Estimated by a model fitted to DFT

compound & functional & remark & work of separation [J/m²] \\
\hline
P63/mmc Pt2B(0001) on Pnma SrZnO2(001) & ML-predicted r²SCAN+rVV10 & this method failed a lab check: work of separation & 1.69 \\
RuAl (100) (Pm$\bar{3}$m)/V$_2$GaC (0001) (P6$_3$/mmc) interface & ML-predicted r²SCAN+rVV10 & - & 6.1 \\
LaBi (100) (Fm$\bar{3}$m)/IrO$_2$ (100) (P4$_2$/mnm) interface & ML-predicted r²SCAN+rVV10 & - & 2.57 \\
C2/m TaSb2(001) on P-62m Pd2Ge(11-21) & ML-predicted r²SCAN+rVV10 & - & 2.67 \\
BN (0001) (P6$_3$/mmc)/Ca$_2$V$_2$O$_7$ (001) (P$\bar{1}$) interface & ML-predicted r²SCAN+rVV10 & - & 0.35 \\
Cmcm Ta3N5(001) on Fd-3m ZnGa2O4(111) & ML-predicted r²SCAN+rVV10 & - & 2.71 \\
V$_3$B$_4$ (110) (Immm)/YPd$_3$ (100) (Pm$\bar{3}$m) interface & ML-predicted r²SCAN+rVV10 & - & 3.53 \\
IrGe (101) (Pnma)/GeTe (110) (Fm$\bar{3}$m) interface & ML-predicted r²SCAN+rVV10 & this method failed a lab check: work of separation & 1.66 \\
MnIr (112) (P4/mmm)/Pt (100) (Fm$\bar{3}$m) interface & ML-predicted r²SCAN+rVV10 & - & 4.77 \\
Ti (0001) deposited on PbF$_2$ (110) & ML-predicted r²SCAN+rVV10 & this method failed a lab check: a work of adhesion's change between two substrates & 2.84 \\
NiPS$_3$ (001) (C2/m)/La$_2$GeI$_2$ (0001) (R$\bar{3}$m) interface & ML-predicted r²SCAN+rVV10 & - & 0.22 \\
Ca (111) (Fm$\bar{3}$m)/RbNdSe$_2$ (10$\bar{1}$4) (R$\bar{3}$m) interface & ML-predicted r²SCAN+rVV10 & this method failed a lab check: work of separation & 0.76 \\